Machine-learned estimates follow: all values approximate what the named method would give, and none is a calculation or measurement. Some random noise has been added.

For reference, the estimated r²SCAN relaxed film-substrate work of separation for Ag(001) on HfSi(111) with 8.3e14 atoms/cm² of Cl between them (remark: not checked against measurements) is 0.45 J m⁻².
For a system consisting of Ru at an interstitial site placed at the LaC2 (relaxed from COD 4124622)-on-Si(001) interface (remark: an idealized interface), the estimated r²SCAN minimum segregation energy (interface minus semiconductor interior, at the most favourable site) is -2.29 eV.
For Rh(111) bonded to rutile-structured TiO2(101) with F at 12.0 atoms per nm² in between (remark: not checked against measurements), the work of separation after relaxation expected from estimated r²SCAN is 0.7 J m⁻².
Applied to a single Bi3NV defect in diamond-cubic Ge (Fd-3m), estimated HSE06 gives the cluster binding energy (isolated neutral vacancy and dopants minus the neutral cluster) as 6.63 eV.
The relaxed film-substrate work of separation obtained with estimated r²SCAN for the Ag(111)-on-Ti-ended Ti2SC(0001) interface carrying an amount of N equivalent to 1 ML (remark: not checked against measurements) is 0.53 J m⁻².
The estimated HSE06 functional places the binding energy (neutral defects, energy cost of separating the pair) for a sodium–chromium defect pair (Na_i–Cr_B) in cubic BN (#216) at about 1.33 eV.
Density functional theory with estimated HSE06 puts the pair binding energy (neutral defects, positive if bound) for a complex of interstitial Hf and a C substitutional on O in wurtzite BeO at 8.16 eV.
We report the estimated HSE06 interstitial binding energy (relative to the existing neutral cluster and a distant neutral interstitial, positive if bound) for an interstitial Pt atom attached to a dopant-vacancy complex of composition Mg4V in diamond cubic Si as 2.4 eV.
This section concerns Al(001) bonded to TaSi2(0001) with 5.1e14 atoms/cm² of B in between (remark: not checked against measurements), whose relaxed work of separation in estimated r²SCAN is about 2.38 J m⁻².
The estimated HSE06 association energy (neutral defects, positive means attraction) for the Fe_Ga–Mn_Ga pair in beta-Ga2O3 (C2/m, monoclinic) is about 0.7 eV.
If estimated HSE06 is used for Mo at a site normally held by W and a single Mo adatom on neighbouring sites in ML WS2, the resulting neutral-pair binding energy is 1.7 eV.
Here the interstitial-to-cluster binding energy for the complex formed when a single Pd interstitial joins a complex of one vacancy and four Bi on adjoining lattice sites in diamond-cubic Ge (Fd-3m) (remark: all defects neutral) is given by estimated HSE06 as 0.74 eV.
Density functional theory with estimated r²SCAN puts the dopant segregation energy (best interface site relative to the semiconductor interior, negative if the interface is preferred) for an interface between ZrMo2 and SiGe(110) containing an extra Cu atom between lattice sites (remark: an idealized interface) at -2.5 eV.
As for the Sc-vacancy pair (Sc_i–Va_S) in cubic ZnS, the binding energy (positive if they attract) (between neutral defects) with estimated HSE06 comes out at 2.4 eV.
This section concerns N at a site normally held by Si at the SiGe(001) face beneath a layer of Pt2Si (remark: an idealized interface), whose segregation energy per dopant atom in estimated r²SCAN is 0.7 eV.
Result for interstitial Cr next to interstitial Pd in diamond-cubic Ge (Fd-3m), estimated HSE06 level, pair binding energy for neutral defects (positive = bound): about 1.18 eV.
Q: What is the estimated r²SCAN+rVV10 work of separation (relaxed separated slabs minus the joined interface, per unit area, with the impurity on its preferred side) for the W(110)/Sc2O3(110) stack with F at 11.7 atoms per nm² between the layers (remark: this method failed a lab check: a work of adhesion's change between two substrates)? A: 1.16 J m⁻².
